Bi4V2O11 (space group Cm), at 300 K; ML-r²SCAN; κ-weighted median phonon speed: 1.64 km/s
GdLa3O6 (space group C2), at 300 K; ML-r²SCAN; κ-weighted median phonon speed: 2.57 km/s
Ba3MgGeAs4 (space group Pnna), at 300 K; ML-r²SCAN; κ-weighted median phonon speed: 1.85 km/s
Cu2CdGeSe2S2 (space group Fmm2), at 300 K; ML-r²SCAN; κ-weighted median phonon speed: 2.19 km/s
CdB4S8 (space group R-3m), at 300 K; ML-r2SCAN+rVV10; κ-weighted median phonon speed: 2.39 km/s
MnRuO4 (space group P2/c), at 300 K; ML-r²SCAN; κ-weighted median phonon speed: 3.69 km/s
YIn3Pt4S8 (space group P-1), at 300 K; ML-r²SCAN; κ-weighted median phonon speed: 1.81 km/s
MgMnN2 (space group R3), at 300 K; ML-r²SCAN; κ-weighted median phonon speed: 4.29 km/s